Surrogate-model predictions

## ZB GaAs, Cl at an interstitial site complexed with H at an interstitial site
ML-predicted HSE06 results
pair binding energy ((Cl(i)-H(i))^•• from Cl(i)^• + H(i)^•, energy released on pairing): 0.07 eV

## alpha-quartz SiO2 [P3221, #154], Lu dopant on a Si site complexed with an O vacancy defect
ML-predicted HSE06 results
pair binding energy ((Lu(Si)-Vac(O))′ from Lu(Si)′ + Vac(O)^×, energy released on pairing): 0.7 eV

## 2H-AlN, Sn dopant on an Al site complexed with vanadium at an interstitial site
estimated HSE06 results
pair binding energy ((Sn(Al)-vanadium(i))^• from Sn(Al)^• + vanadium(i)^×, energy released on pairing): 0.76 eV